Surrogate-model predictions

We ran ML-estimated hybrid DFT (HSE06) on Y on Ga's site next to interstitial N in wurtzite GaN in P63mc (remark: shallow levels aren't counted) and found that its transition level above valence band (+2/+1) is 0.46 eV. We ran ML-predicted hybrid DFT (HSE06) on a complex of a Be interstitial defect and Hf incorporated on the Al sublattice (Be(i)–Hf(Al)) in alpha-Al2O3 (remark: shallow levels aren't counted) and found that its transition level below conduction band (+3/+1) is 3.27 eV. We ran estimated hybrid DFT (HSE06) on a complex of Sc incorporated on the Si sublattice and P incorporated on the N sublattice (Sc(Si)–P(N)) in beta-Si3N4 in P6_3/m and found that its binding energy (positive if they attract) (between neutral defects) is 1.3 eV. When a complex of Cd incorporated on the In sublattice and Ca incorporated on the In sublattice (Cd(In)–Ca(In)) in bixbyite In2O3 is calculated with ML-estimated hybrid DFT (HSE06) (remark: shallow levels aren't counted), the transition level below conduction band (-1/-2) is 1.19 eV. We ran estimated hybrid DFT (HSE06) on a complex of a N interstitial defect and F incorporated on the O sublattice (N(i)–F(O)) in ordered Hf0.5Zr0.5O2 in Pc (ordered arrangement of the alloy atoms) (remark: shallow levels aren't counted) and found that its transition level below conduction band (+4/+3) is 4.48 eV. When a complex of a F interstitial defect and Ga incorporated on the C sublattice (F(i)–Ga(C)) in 4H-SiC is calculated with estimated hybrid DFT (HSE06), the binding energy (positive if they attract) (Ga_C(+1) + F_i(+1) → Ga_C–F_i(+2)) is 1.43 eV. We ran ML-predicted DFT (r2SCAN) on Ru(i) diffusion in BAs in F-43m (zinc-blende, 2+ charge state) and found that its migration barrier is 2.5 eV. We ran ML-estimated hybrid DFT (HSE06) on a vacancy of La next to interstitial Cr in hexagonal La2O3 in P-3m1 and found that its binding energy (positive if they attract) (Fermi level at mid-gap) is 2.51 eV.